ML-HSE06 gives CaMg₂Rh₆S₁₂ (C2/c) a predicted Eg^SOC of 1.57 eV.